Calculated results with some random noise added

approximate HSE06 run on alpha-Al2O3, missing Al atom (remark: v_Al(+3) can rearrange into a lower defect; the host may rearrange around v_Al(+3); v_Al(+2) can rearrange into a lower defect; the host may rearrange around v_Al(+2); v_Al can rearrange into a lower defect) finished: energy of the +3/+2 transition above the valence band top = -0.42 eV
approximate HSE06 run on HfO2 (Pca21), first-neighbour pair formed by one N atom in place of a host O atom and one Sc atom in place of a host Hf atom finished: transition level above valence band (0/-2) = 2.5 eV
approximate HSE06 run on HfZrO4 (Pc), first-neighbour pair formed by a vacancy on the O sublattice and La substituting for Hf, an ordered alloy finished: complex binding energy for total charge -1 = 0.83 eV
approximate r2SCAN run on BeO, Mg_Be bound to a nearest-neighbour Be vacancy carrying total charge -2, wurtzite finished: migration barrier (within the (0 0 1) plane) = 2.27 eV